monolayer GeS on a Sn(100) electrode was studied in ML-r2SCAN+rVV10, where its energy per unit area to separate the interface into unrelaxed slabs equals 0.5 J m-2. Within ML-DFT (r2SCAN), Li$_3$Ti$_5$ in P4/mmm, tetragonal is found to have an enthalpy of formation of 0.1 eV/atom. Within ML-DFT (r2SCAN), As in Ir at 500 K is found to have a segregation free energy at grain boundaries (ΔF$_{seg}$) of -1.1 eV. Within ML-DFT (PBEsol), Ir$_4$HfCa$_2$Ge$_3$ in P$\bar{4}$m2, tetragonal is found to have a shear modulus of elasticity of 49 GPa. Within ML-r2SCAN+rVV10, La$_2$CaAs$_3$ in P$\bar{3}$m1, trigonal is found to have an intraband plasma frequency of 2.8 eV. GaAu$_2$Mg$_8$ in C2/m, monoclinic was studied in ML-DFT (r2SCAN), where its intraband plasma frequency equals 5.6 eV. Within ML-DFT (r2SCAN), the (110) facet of GaLaCaGe$_3$ in Fmmm, orthorhombic is found to have a specific surface energy of 0.7 J m-2. Mo$_2$SrO$_8$ in P$\bar{1}$, triclinic (T/K = 300) was studied in ML-r2SCAN+U+rVV10, where its κ$_L$ (isotopically pure) equals 1.4 W/mK. The (101) facet of TbCsSb$_2$Se$_5$ in Pnma, orthorhombic was studied in ML-r2SCAN+rVV10, where its specific surface energy equals 0.4 J m-2. Within ML-DFT (r2SCAN), the (110) facet of Be$_2$HfNa$_2$TeO$_8$ in P2$_1$/c, monoclinic is found to have an ionisation energy of 5.7 eV. Al substituting for Mg (AlMg) in ordered Mg$_{0.5}$Zn$_{0.5}$SnAs$_2$ in I$\bar{4}$, tetragonal was studied in ML-r2SCAN+rVV10 with HSE06 band edges (remark: further charges may be stable), where its (+/0) level relative to the valence band maximum equals 1.0 eV. The (0001) facet of FeCrO$_4$H$_2$ in R3m, rhombohedral was studied in ML-DFT (r2SCAN), where its ionisation energy equals 3.5 eV. Within an ML model of a learned potential, a-Ge$_{29.3}$La$_{7.8}$O$_{47.8}$N$_{15.1}$ is found to have a density ρ of 4.5 g/cm3. Ta$_2$BeO$_6$ in P4$_2$/mnm, tetragonal was studied in ML-DFT (r2SCAN), where its shear modulus of elasticity equals 110 GPa. Within ML-DFT (r2SCAN), Al$_9$Ga$_3$ZnY$_2$Si in Pmmm, orthorhombic is found to have an electron-phonon resistivity at 300 K of 14 μΩ cm. hexagonal Ti$_5$Si$_3$(10$\bar{1}$1) with a B2 YAg(100) overlayer was studied in ML-r2SCAN+rVV10 (remark: this method failed a lab check), where its interfacial work of separation equals 2.9 J m-2. Within ML-r2SCAN+rVV10, amorphous tungsten-arsenic-tellurium (50 at.% W, 41 at.% As and 9 at.% Te) (remark: a learned potential made the glass) is found to have a formation energy E$_f$ of 0.2 eV/atom. Sc4InCo14Ge7W2 in Pmm2 was studied in ML-DFT (r2SCAN), where its predicted bandgap energy equals 0.0 eV. Within ML-DD-RSH-CAM, Te substituting for Sb (TeSb) in calcium metaantimonate in P$\bar{3}$1m, trigonal (remark: further charges may be stable) is found to have a (+/0) level relative to the valence band maximum of 5.3 eV. Au(001) on BaO(001) (rock salt structure) was studied in ML-r2SCAN+rVV10 with HSE06 band edges, where its Φ$_{Bn}$ equals 2.3 eV. Within an ML model of the study of adsorption in HSE06 (starting from r2SCAN's structures), the (112) facet of La$_{12}$Sb$_2$AsPb$_2$Se$_4$N$_3$ in P4/nmm, tetragonal is found to have a fluorine adsorption energy calculated with the HSE06 hybrid functional of -2.6 eV. Si$_2$H$_4$Cl$_2$ in Pnma, orthorhombic was studied in ML-r2SCAN+rVV10, where its valence-band hole effective mass equals 2.2 mₑ. Within an ML model of a learned potential, a-Al$_{21.4}$Ge$_{15.5}$O$_{63.1}$ is found to have a density ρ of 3.3 g/cm3. Within ML-DFT (r2SCAN), Na2OsO4 in P-62m (at 300 K) is found to have a κ$_L$ (isotopically pure) of 2.7 W/mK.